Throughout this document, values are a machine-learned model's estimates of what the named functional would produce, not calculations or measurements. Some random noise has been added.

What does ML-predicted HSE06 give for the pair binding energy (neutral charge states, negative if unbound) of LaAlO3 with Nb at an interstitial site sitting right next to one Y atom in place of a host La atom? 2.3 eV.
The separation energy per unit area (after relaxation, impurity kept on the side that minimizes the energy) that ML-predicted r2SCAN assigns to Ag(001) on delafossite-type PdCoO2(01-12) with 8.1 atoms of N per square nanometre trapped beneath the film (remark: not checked against measurements) is 0.12 J/m2.
Note on Pt(111) deposited over 9.2 atoms/nm² of O on rock salt-type MgO(110) (remark: this method failed a lab check: a work of adhesion's change between two substrates): relaxed separation energy per unit area with ML-predicted r2SCAN+rVV10 is 1.86 J/m2.
ML-predicted HSE06 | crystalline InGaZnO4, with Ga and Zn ordered in rows with the Ta_Zn substitutional defect sitting right next to the Nb_i defect | defect binding energy (pair and separate parts all uncharged, positive means bound) | -0.7 eV
As for a single Te atom replacing Si at the buried interface of Al-covered Si(111) (remark: an idealized interface), the segregation energy with ML-predicted r2SCAN comes out at -1.4 eV.
ML-predicted r2SCAN relaxed work of adhesion for Ag(111) on B-type pentoxide-type Nb2O5(111) with 3.0 O atoms per square nanometre between them (remark: not checked against measurements): about 1.0 J/m2.
With exchange and correlation described by ML-predicted HSE06, the pair binding energy for the Br_Si substitutional defect as a nearest neighbour of an extra Ru atom between lattice sites in SiGe (F-43m) (remark: all defects neutral) is 1.5 eV.
For reference, the ML-predicted HSE06 pairing energy (isolated neutral defects minus neutral pair, positive if bound) for the nearest-neighbour configuration of the Hf monovacancy and Bi at a site normally held by Hf in monoclinic HfO2 is about 3.1 eV.
For a system consisting of one C atom in place of a host O atom and one N atom in place of a host O atom in adjacent positions in the TiO2 (P42/mnm) lattice (remark: all defects neutral), the ML-predicted HSE06 defect-defect binding energy is 2.12 eV.
If ML-predicted r2SCAN is used for In on a host lattice site sitting between the Ni3Sn4 film and the Ge(110) surface (remark: an idealized interface), the resulting dopant segregation energy (positive if the dopant prefers the semiconductor interior to every interface site) is about -1.0 eV.
ML-predicted HSE06 | a complex of the Al-on-Ge substitution and Cr at an interstitial site at nearest-neighbour separation in SiGe (F-43m) | binding energy (neutral pair relative to its separate neutral parts, positive if bound) | 1.4 eV
The ML-predicted r2SCAN prediction for the energy of segregation (dopant at the optimal interface site minus dopant in the semiconductor) of the Re/Si(110) heterointerface hosting substitutional Mg on the Si site (remark: an idealized interface) is about -3.04 eV.
For the Cr(110)-on-orthorhombic perovskite-type LaScO3(100) interface carrying F at a dose of 1.2e15 cm^-2 (remark: not checked against measurements), the relaxed separation work at the ML-predicted r2SCAN level of theory is about 1.1 J/m2.
If you need the binding energy (drop in energy from two distant neutral defects to one neutral pair) for the Zr interstitial directly beside substitutional Au on the Ge site in germanium, ML-predicted HSE06 gives about 1.9 eV.
For the complex binding energy (sum of the two neutral formation energies minus that of the neutral pair) of Si on the Sn sublattice adjacent to a single Li interstitial in SnO2, ML-predicted HSE06 yields about 1.0 eV.
Method: ML-predicted HSE06; property: neutral-state binding energy; structure: the Cl interstitial in the first coordination shell of the Au_Si substitutional defect in SiC (F-43m); value: about 1.9 eV.
